Crystal, Symmetry, Case, Functional, Remark, Result
hexagonal YBe₂, P6/mmm, "Be vacancy migration, path: the easiest", ML-r²SCAN on a learned potential's paths, -, E_mig 0.9 eV
monolayer Bi2Te3 on VTe2, -, -, ML-r²SCAN+rVV10, -, unrelaxed work of separation W_sep 0.3 J/m^2
Bi₂O₃ (1̄01) with a Sb (0001) overlayer, -, -, ML-r²SCAN+rVV10 with HSE06 band edges, -, n-type Schottky barrier 1.9 eV
BiCu2F6, R3, -, ML-HSE, -, predicted E_gap 0.2 eV
triclinic Al₂Si₄O₁₀(O₂), P1̄, H interstitial (Hᵢ), "an ML model of the study of a defect (r²SCAN+rVV10, against HSE06's band edges)", further charges may be stable, "formation energy of the defect with the Fermi level at mid-gap, under growth conditions that favour it 1.3 eV"
"amorphous SiSrOxNy (Si:Sr = 88:12, O:N = 72:28)", -, -, an ML model of a learned potential, -, mass per unit volume 2.8 g cm⁻³
Ga2Te3, C2/m, "(131) surface, from the bulk band edges", ML-r²SCAN+rVV10, -, E_vac − E_VBM 5.1 eV
CdIn2GeN4, Pmn21, "neutral N vacancy, N-rich", ML-r²SCAN, -, formation energy E_f 1.1 eV
tetragonal MgNi₄O₅, I4̄, (102) slab, ML-r²SCAN, -, E_vac − E_VBM 4.7 eV
ThGeO, P4/nmm, -, ML-r²SCAN, -, predicted E_gap 0.0 eV
tetragonal Sc₂TeSe₄, I4/m, "(110) slab, from the bulk band edges", ML-r²SCAN+rVV10, -, E_vac − E_VBM 5.5 eV
LaC₂ contact to AlAs (001), -, -, ML-r²SCAN, -, interfacial energy γ -0.2 J/m^2
monoclinic La₁₀ScMnSi₅Ni, C2/m, -, ML-r²SCAN, -, bulk elastic modulus 47 GPa
In₀.₅Ga₀.₅As₀.₃₁₂₅P₀.₆₈₇₅/AlSb heterojunction (substrate: In₀.₅Al₀.₅As(001)), -, -, ML-HSE06 + spin-orbit coupling, this method failed a lab check, barrier height for electrons going from In₀.₅Ga₀.₅As₀.₃₁₂₅P₀.₆₈₇₅ to AlSb 0.5 eV
orthorhombic BaTe₂O₆, Cmcm, -, ML-r²SCAN, without LO-TO splitting, maximum zone-center phonon frequency (no LO-TO splitting) 799 cm⁻¹
orthorhombic Mg₂Ta₂Cu₃Ni, Cmcm, -, ML-r²SCAN, -, formation energy from the elements 0.0 eV/atom
hexagonal HfSbMoO₆, P6₃mc, -, ML-r²SCAN+U and HSE06, -, εs 16
amorphous Zr30B43Fe17Si10, -, -, ML-r²SCAN, a learned potential made the glass; the modulus is about 15% above a fully relaxed glass's, tensile modulus 191 GPa
Sr₀.₅Pb₀.₅Ti₀.₂₅Ge₀.₇₅O₃/NaTaₓNb₁₋ₓO₃ (x = 0.5) heterojunction (substrate: KTaO₃(001)), -, -, an ML model of a dielectric-dependent hybrid + spin-orbit coupling, this method failed a lab check, barrier height for electrons going from Sr₀.₅Pb₀.₅Ti₀.₂₅Ge₀.₇₅O₃ to NaTa₀.₅Nb₀.₅O₃ -0.3 eV
monoclinic Eu₆U₃RuI₃Cl₁₅, P2₁/m, (101) slab, ML-r²SCAN+rVV10, -, WF 4.1 eV
amorphous Sb28Si33Se25Te14, -, -, ML-r²SCAN+D3, a learned potential made the glass, predicted gap without tail states 1.3 eV
tetragonal K₂BaTiTe₄, I4̄2m, (102) slab, ML-r²SCAN+rVV10, -, E_vac − E_VBM 4.3 eV
monoclinic VH₈BrNO₁₀F₃, Pm, -, ML-r²SCAN+rVV10 and HSE06, -, εs 5.5
β-Al0.5In0.25Ga1.25O3/β-Al0.75In0.25GaO3 on β-In0.25Ga1.75O3(010), -, -, an ML model of a dielectric-dependent hybrid + spin-orbit coupling, this method failed a lab check, barrier height for holes going from β-Al₀.₅In₀.₂₅Ga₁.₂₅O₃ to β-Al₀.₇₅In₀.₂₅GaO₃ 0.1 eV
"amorphous SiSrOxNy (Si:Sr = 65:35, O:N = 80:20)", -, -, an ML model of a learned potential, -, mass per unit volume 3.3 g cm⁻³
monoclinic Sc₆Te₃Se₂S, C2/m, -, ML-r²SCAN, -, shear modulus G 44 GPa
monoclinic Sr₃La₅Rh₂Au₁₄, Cm, (110) slab, ML-r²SCAN, -, surface energy σ 0.8 J/m^2
Al0.125Ga0.875As0.1875Sb0.8125/In0.5Al0.5As on Al0.375Ga0.625Sb(001), -, -, ML-HSE06 + spin-orbit coupling, this method failed a lab check, barrier height for electrons going from Al₀.₁₂₅Ga₀.₈₇₅As₀.₁₈₇₅Sb₀.₈₁₂₅ to In₀.₅Al₀.₅As -0.2 eV
ZrNi₂Si₂ contact to AlN (0001̄), -, -, ML-r²SCAN with HSE06 band edges, this method failed a lab check, n-type Schottky barrier 2.2 eV
orthorhombic NiMnZrO₄, Pnma, -, ML-HSE, -, electronic dielectric constant 4.5
amorphous In₀.₆Se₀.₄, -, -, ML-r²SCAN+D3, a learned potential made the glass, predicted gap without tail states 1.4 eV
Ba2InRuO6, Fm-3m, (210) surface, ML-r²SCAN, -, surface energy σ 1.3 J/m^2